Every entry in this file is a machine-learned estimate of what the listed functional would return, not a calculated or measured result. Some random noise has been added.

Going by ML-predicted r2SCAN, the segregation energy (dopant energy at the best interface site minus that inside the semiconductor) for an extra Pd atom between lattice sites at the buried interface of amorphous Al2O3-covered Si(001) (remark: an idealized interface; a learned potential made the glass) should be -0.5 eV.
Property: segregation energy (dopant energy at the best interface site minus that inside the semiconductor); system: substitutional As located at the Si(110)/CuS2 boundary (remark: an idealized interface); ML-predicted r2SCAN value: about -0.6 eV.
Property: segregation energy (minimum dopant energy over interface sites minus its energy within the semiconductor); system: one Ga atom in place of a host Si atom sitting between the AuGa2 (fluorite type) film and the SiGe(001) surface (remark: an idealized interface); ML-predicted r2SCAN value: about 0.1 eV.
In this work, the segregation energy per atom (most stable interface position minus a position inside the semiconductor) for an extra Ti atom between lattice sites at the Nb (bcc)/Si(110) interface (remark: an idealized interface) at the ML-predicted r2SCAN level is about -1.91 eV.
Property: dopant segregation energy (positive if the dopant prefers the semiconductor interior to every interface site); system: a single Au interstitial located at the Si(110)/AuZn boundary (remark: an idealized interface); ML-predicted r2SCAN value: -2.2 eV.
The ML-predicted r2SCAN result for the segregation energy (negative when the best interface site is more stable than a site inside the semiconductor) of a single Cu interstitial at the junction of amorphous Y0.8Al0.2O1.5 and Si(001) (remark: an idealized interface; a learned potential made the glass) is -0.5 eV.
The ML-predicted r2SCAN segregation energy per atom (most stable interface position minus a position inside the semiconductor) for a single Sb atom replacing Si where CoSi2 meets Si(111) (remark: an idealized interface) is -0.7 eV.
In the case of the PdCu3/SiGe(110) heterointerface hosting Sb on the Si sublattice (remark: an idealized interface), the dopant segregation energy (best interface site relative to the semiconductor interior, negative if the interface is preferred) from ML-predicted r2SCAN is -0.8 eV.
Here the segregation energy (final minus initial energy as the dopant leaves the semiconductor interior for the best interface site) for Ta at an interstitial site located at the Si(111)/Hf5Si3 (Mn5Si3 type) boundary (remark: an idealized interface) is given by ML-predicted r2SCAN as -2.8 eV.
For reference, the ML-predicted r2SCAN segregation energy for Hf at an interstitial site at the boundary between Ge(001) and a film of amorphous HfO2 (remark: an idealized interface; a learned potential made the glass) is -7.48 eV.
Within the ML-predicted r2SCAN approximation, the interfacial dopant segregation energy for an extra Sc atom between lattice sites at an interface site in the Pt/Ge(111) stack (remark: an idealized interface) takes the value about -3.44 eV.
The entry for Sb substituting for Ge at the boundary between Ge(111) and a film of Ca5Si3 (remark: an idealized interface) records the ML-predicted r2SCAN bulk-to-interface segregation energy as -1.22 eV.
